| Compound | Symmetry | Case | Functional | Remark | Result |
|---|---|---|---|---|---|
| cubic TiGe | P2_13 | - | ML-r²SCAN | - | formation energy per atom -0.48 eV per atom |
| rhombohedral CaGe(SO4)3 | R3c | - | ML-r²SCAN | - | electron effective mass m* 0.58 mₑ |
| cubic SrF2(111) on top of TiO2(112) [I4_1/amd] | - | - | ML-r2SCAN+rVV10 with HSE06 band edges | - | VBM of SrF2 relative to TiO2 -2.21 eV |
| orthorhombic Mg4NiIr4Pt | Pmm2 | - | ML-r²SCAN | - | unscreened plasma frequency 4.78 eV |
| tetragonal iron palladium (FePd) | P4/nmm | (0 0 1) facet | ML-RPBE | - | energy of adsorption of OH (GGA-RPBE) 0.66 eV |
| LaNiRhGa2 | P4/nmm | (110) surface | ML-r²SCAN | - | specific surface energy 1.40 J m⁻² |
| cubic Si(100) on top of orthorhombic Bi2SiO5(110), fit 2 | - | - | ML-r2SCAN+rVV10 with HSE06 band edges | - | VBM of Si relative to Bi2SiO5 2.33 eV |
| hexagonal Hf3C2Te | P6_3/mmc | neutral vacancy on the carbon sublattice, C-rich | ML-r²SCAN | - | formation energy E_f 2.95 eV |
| Zn2SiO4 | Fd-3m | - | ML-HSE | - | predicted energy gap 4.59 eV |
| NaTaO3/NaSb0.5Ta0.5O3 heterostructure on a (001) SrTiO3 substrate | - | - | an ML model of a dielectric-dependent hybrid + spin-orbit coupling | this method failed a lab check | VBM of NaTaO3 relative to NaTa0.5Sb0.5O3 0.30 eV |
| monoclinic Y4PTeS2 | P2/m | - | ML-r²SCAN | without LO-TO splitting | top zone-centre optical mode 305 1/cm |
| hexagonal Ti4AlAsN2 (10-11) surface | P-6m2 | - | ML-r²SCAN | - | electron work function 3.80 eV |
| monoclinic Nb6Fe16GeW | C2/m | - | ML-r²SCAN | - | bulk modulus 176 GPa |
| rhombohedral AuSn4As3 | R3m | - | ML-r²SCAN | - | electron-phonon resistivity at 300 K 70 μΩ-cm |
| triclinic Cs3RbBi6Te2As6 | P1 | - | ML-r2SCAN+rVV10 | - | bulk modulus 17.6 GPa |
| monoclinic neodymium orthoantimonate (NdSbO4) | C2/c | - | ML-r²SCAN | - | hole effective mass 3.3 mₑ |
| monoclinic Ag2Al2Te3Se (1 1 -1) surface | C2 | - | ML-r2SCAN+rVV10 | - | specific surface energy 0.46 J m⁻² |
| Al2Ga2SiSb2Se | P-1 | at 300 K | ML-r2SCAN+rVV10 | - | isotopically pure lattice thermal conductivity 14.0 W/(m K) |
| triclinic Sr2VSn5O14 | P-1 | absolute temperature 300 K | ML-r²SCAN | - | isotopically pure lattice thermal conductivity 3.6 W/(m K) |
| AgInS2 | I-42d | (102) surface | ML-r²SCAN | - | ionisation energy 5.95 eV |
| orthorhombic LiGdEu2O4 | Pnma | - | ML-HSE | - | predicted energy gap 1.49 eV |
| amorphous tin-germanium-selenium (21 at.% Sn, 16 at.% Ge and 63 at.% Se) | - | - | ML-r2SCAN+rVV10 | a learned potential made the glass | per-atom formation energy -0.24 eV per atom |
| amorphous Sr73Ag15Ga12 oxide | - | - | ML-r²SCAN | a learned potential made the glass | static relative permittivity 14.1 |
| tetragonal TiWNi6 | P4/mmm | - | ML-r²SCAN | - | unscreened plasma frequency 3.42 eV |
| monoclinic Lu2OS2 | P2_1/c | antisite oxygen on the sulfur sublattice | ML-r2SCAN with HSE06 band edges | further charges may be stable | ε(+/0) − E_v 0.22 eV |
| orthorhombic V3GeN | Cmcm | - | ML-r²SCAN | - | unscreened plasma frequency 3.01 eV |
| amorphous silicon-antimony-tellurium (46 at.% Si, 7 at.% Sb and 47 at.% Te) | - | - | an ML model of a learned potential | - | density ρ 4.27 g/cm^3 |
| tetragonal Cu2Ge (1 1 2) surface | I4/mmm | - | ML-r²SCAN | - | electron work function 4.72 eV |
| V6Mo5Rh | Immm | - | ML-r²SCAN | - | unscreened plasma frequency 5.41 eV |
| monoclinic Y2RhCo2 (2 2 1) surface | C2/m | - | ML-r2SCAN+rVV10 | - | electron work function 3.53 eV |
| orthorhombic KBa3O (0 1 1) surface | Amm2 | - | an ML model of the study of adsorption in HSE06+D4 (starting from r2SCAN+rVV10's structures) | - | adsorption energy E_ads of CO calculated using HSE06 with the D4 dispersion correction -1.08 eV |
| hexagonal YbTe2 | P6/mmm | - | ML-r²SCAN | - | unscreened plasma frequency 4.05 eV |